formula  symmetry  method  elastic constant (C12) [GPa]
orthorhombic Ga₂RhLa  Imma  ML-DFT-r2SCAN  66